Machine-learning estimates, not calculations

When interstitial beryllium next to tungsten replacing hafnium (Beᵢ–W_Hf) in baddeleyite-type HfO₂ is calculated with ML-estimated HSE06, the complex binding energy ((W_Hf–Beᵢ)⁴⁺ from W_Hf²⁺ + Beᵢ²⁺, positive means attraction) is -0.66 eV.
We ran surrogate HSE06 on interstitial carbon next to carbon replacing nitrogen (Cᵢ–C_N) in Ga1 N1 and found that its complex binding energy (neutral pair from neutral constituents, positive means attraction) is 2.76 eV.